ScRuPdZn (space group Pmmm) | ML-DFT-r2SCAN | estimated band gap 0.00 eV
monoclinic FeC3N5 (space group P2/m) | ML-r2SCAN+rVV10 | estimated band gap 0.14 eV
trigonal Hf9SnSi2C6 (space group P-3m1) | ML-DFT-r2SCAN | estimated band gap 0.00 eV
Sr16TiGa40Si7Ni8 (space group Cmcm) | ML-DFT-r2SCAN | estimated band gap 0.00 eV